Estimates for ideal, clean interfaces

With ML-r²SCAN+rVV10, we obtain for Im-3m Na(110) on P42/mnm Ti2N(111) a work of separation of 1.09 J/m².
Calculations on P-6m2 WN(0001) on Pm-3n V3Sb(110) with ML-r²SCAN+rVV10 yield a work of separation of 7.03 J/m².
Calculations on CuAu(101) on Ta2C(01−12) (anti-CdI2 structure) with ML-r²SCAN+rVV10 (remark: this method has passed no lab check, and failed one on pairs that react) yield a work of separation of 3.34 J/m².
With ML-r²SCAN+rVV10, we obtain for the PaIr₃ (100)/CoB (210) interface a work of separation of 4.77 J/m².
Calculations on the NdScO₃ (001)/Ga₂AsP (112) [zincblende (110)] interface with ML-r²SCAN+rVV10 yield a work of separation of 1.42 J/m².
Calculations on the LaNi₂ (111)/YB₆ (111) interface with ML-r²SCAN+rVV10 yield a work of separation of 2.13 J/m².
With ML-r²SCAN+rVV10, we obtain for Pm-3m YB6(110) on I4/mmm Nd2O2Te(103) (remark: this method failed a lab check: work of separation) a work of separation of 1.43 J/m².
With ML-r²SCAN+rVV10, we obtain for the Zr₂Si (211)/Tc (0001) interface a work of separation of 4.16 J/m².
With ML-r²SCAN+rVV10, we obtain for Ir (001) on top of HfO₂ (100) (polar orthorhombic hafnia structure) (remark: this method failed a lab check: a work of adhesion's change between two substrates) a work of separation of 1.98 J/m².
With ML-r²SCAN+rVV10, we obtain for Tl(0001) on CoSi2(110) (fluorite structure) (remark: this method has passed no lab check, and failed one on pairs that react) a work of separation of 1.45 J/m².
Calculations on the cubic TaN (100)/Ti₆O (10-10) interface with ML-r²SCAN+rVV10 yield a work of separation of 3.42 J/m².
Calculations on the TiN (100)/IrO₂ (110) interface with ML-r²SCAN+rVV10 yield a work of separation of 2.73 J/m².